Rough figures, taken from calculations and perturbed at random

- α-Al2O3, Ga occupying one Al site and Si at a site normally held by Al side by side: approximate HSE06 +1/-1 level, VBM-referenced 7.1 eV